Here we consider SrHoAuS3, which has an ML-estimated hardness of 2.4 GPa.